an ML model of a dielectric-dependent hybrid+SOC predicts that a PbZrxTi1−xO3 (x = 0.75)/Sr0.5Ca0.5Zr0.5Ti0.5O3 heterostructure, strained to CaTiO3 (001) (remark: this method failed a lab check) has an Ev(PbZr0.75Ti0.25O3) - Ev(Sr0.5Ca0.5Zr0.5Ti0.5O3) of 1.40 eV.

an ML model of a dielectric-dependent hybrid+SOC gives a BaxPb1−xTiO3 (x = 0.5)/AgNbO3 heterostructure, strained to Ba0.5Pb0.5TiO3 (001) (remark: this method failed a lab check) an Ev(Ba0.5Pb0.5TiO3) - Ev(AgNbO3) of 0.09 eV.

an ML model of a dielectric-dependent hybrid+SOC gives a LaxY1−xAlO3 (x = 0.5)/LaAlxSc1−xO3 (x = 0.5) heterostructure, strained to K0.5Na0.5Ta0.25Nb0.75O3 (001) (remark: this method failed a lab check) an Ev(La0.5Y0.5AlO3) - Ev(LaAl0.5Sc0.5O3) of -0.10 eV.

an ML model of a dielectric-dependent hybrid+SOC predicts that a β-AlxIn1−xGaO3 (x = 0.75)/β-Al1.25In0.25Ga0.5O3 heterostructure, strained to β-Al0.5In0.25Ga1.25O3 (−201) (remark: this method failed a lab check) has an Ev(β-Al0.75In0.25GaO3) - Ev(β-Al1.25In0.25Ga0.5O3) of 0.18 eV.